Estimated by a model fitted to DFT

## monoclinic ZrO2 in P21/c, Te dopant on an O site neighboring an O vacancy
ML-estimated HSE06 results
remark: shallow levels aren't counted
(−1/0) CTL above the VBM: 4.93 eV